Compound; Symmetry; Theory; E-modulus [GPa]
Ti₅CaBa₄; #123; ML-DFT-r2SCAN; 27.2